Values estimated by a neural network for possibly hypothetical materials:

When Bi(0001) on top of ZrO2(110) (polar orthorhombic hafnia structure) is calculated with ML-r2SCAN+rVV10 (remark: this method failed a lab check), the work of separation is 0.52 J/m².
When Ir(111) on top of V2C(111) (ζ-Fe2N type) is calculated with ML-r2SCAN+rVV10 (remark: this method failed a lab check), the work of separation is 4.52 J/m².
When CuPd(110) on top of CaMoO4(001) (scheelite type) is calculated with ML-r2SCAN+rVV10 (remark: this method failed a lab check), the work of separation is 0.74 J/m².
When Mg(0001) on NbB(010) (CrB structure) is calculated with ML-r2SCAN+rVV10 (remark: this method failed a lab check), the work of separation is 2.63 J/m².
When Cu3Au(111) on top of ZrSiO4(101) (zircon type) is calculated with ML-r2SCAN+rVV10 (remark: this method failed a lab check), the work of separation is 1.03 J/m².
When Co(0001) on MoC(10−11) (tungsten carbide structure) is calculated with ML-r2SCAN+rVV10 (remark: this method failed a lab check), the work of separation is 3.94 J/m².
We ran ML-r2SCAN+rVV10 on Ni(001) on top of BaO(001) (rock salt type) (remark: this method failed a lab check) and found that its work of separation is 1.18 J/m².
When Fe(110) on top of CoSi2(111) (fluorite type) is calculated with ML-r2SCAN+rVV10 (remark: this method failed a lab check), the work of separation is 4.17 J/m².
When Cu(001) on top of InTaO4(−111) (wolframite type) is calculated with ML-r2SCAN+rVV10 (remark: this method failed a lab check), the work of separation is 1.26 J/m².
When CoAl(110) on MoC(10−11) (tungsten carbide structure) is calculated with ML-r2SCAN+rVV10 (remark: this method failed a lab check), the work of separation is 3.60 J/m².
We ran ML-r2SCAN+rVV10 on Tl(0001) on top of WO3(010) (monoclinic tungsten trioxide type) (remark: this method failed a lab check) and found that its work of separation is 0.65 J/m².
We ran ML-r2SCAN+rVV10 on Cu(111) on top of Mo-terminated Mo3Si(110) (A15 type) (remark: this method failed a lab check) and found that its work of separation is 3.74 J/m².
When Pd(111) on top of TiSi2(111) (C49 structure) is calculated with ML-r2SCAN+rVV10 (remark: this method failed a lab check), the work of separation is 4.12 J/m².
We ran ML-r2SCAN+rVV10 on Ba(110) on top of TiO2(110) (rutile structure) (remark: this method failed a lab check) and found that its work of separation is 2.39 J/m².
We ran ML-r2SCAN+rVV10 on Cd(0001) on top of Mo-terminated Mo3Si(001) (A15 type) (remark: this method failed a lab check) and found that its work of separation is 2.20 J/m².
We ran ML-r2SCAN+rVV10 on Ru(0001) on top of W2C(111) (ζ-Fe2N type) (remark: this method failed a lab check) and found that its work of separation is 4.37 J/m².
When Ce(111) on ZrO2(101) (tetragonal zirconia structure) is calculated with ML-r2SCAN+rVV10 (remark: this method failed a lab check), the work of separation is 1.83 J/m².
We ran ML-r2SCAN+rVV10 on Cd(0001) on top of Zr-terminated SrZrO3(010) (orthorhombic perovskite type) (remark: this method failed a lab check) and found that its work of separation is 0.67 J/m².
We ran ML-r2SCAN+rVV10 on Pt3Sn(111) on Zr-ended Zr2SnC(0001) (211 MAX structure) (remark: this method failed a lab check) and found that its work of separation is 4.82 J/m².
We ran ML-r2SCAN+rVV10 on Ta(110) on RuO2(101) (rutile structure) (remark: this method failed a lab check) and found that its work of separation is 5.32 J/m².
When Co(0001) on top of NiSi(210) (MnP type) is calculated with ML-r2SCAN+rVV10 (remark: this method failed a lab check), the work of separation is 3.59 J/m².
We ran ML-r2SCAN+rVV10 on NiAl(110) on MoB(112) (α-MoB structure) (remark: this method failed a lab check) and found that its work of separation is 3.56 J/m².
When Pt(111) on top of YB2(10−11) (aluminium diboride type) is calculated with ML-r2SCAN+rVV10 (remark: this method failed a lab check), the work of separation is 4.19 J/m².
We ran ML-r2SCAN+rVV10 on V(110) on top of SnO2(110) (rutile type) (remark: this method failed a lab check) and found that its work of separation is 3.94 J/m².
We ran ML-r2SCAN+rVV10 on Al3Sc(111) on Nb2C(01−11) (anti-CdI2 structure) (remark: this method failed a lab check) and found that its work of separation is 3.05 J/m².
We ran ML-r2SCAN+rVV10 on Ru(0001) on Al-ended Ta2AlC(0001) (211 MAX structure) (remark: this method failed a lab check) and found that its work of separation is 4.93 J/m².
When Ru(0001) on top of SiC(11−20) (4H structure) is calculated with ML-r2SCAN+rVV10 (remark: this method failed a lab check), the work of separation is 3.60 J/m².
We ran ML-r2SCAN+rVV10 on Pd(001) on top of W-terminated W2B(001) (CuAl2 type) (remark: this method failed a lab check) and found that its work of separation is 5.57 J/m².
When Ca(111) on top of Si3N4(0001) (α-silicon nitride structure) is calculated with ML-r2SCAN+rVV10 (remark: this method failed a lab check), the work of separation is 2.35 J/m².
When K(110) on top of CaF2(110) (fluorite type) is calculated with ML-r2SCAN+rVV10 (remark: this method failed a lab check), the work of separation is 0.34 J/m².
When AgMg(110) on top of PbWO4(101) (scheelite type) is calculated with ML-r2SCAN+rVV10 (remark: this method failed a lab check), the work of separation is 0.69 J/m².
When Sb(0001) on top of LaAlO3(10−10) (rhombohedral perovskite type) is calculated with ML-r2SCAN+rVV10 (remark: this method failed a lab check), the work of separation is 0.34 J/m².